Within ML-DFT (r2SCAN), FeRuMgSi in F-43m is found to have a modulus of rigidity of 61 GPa.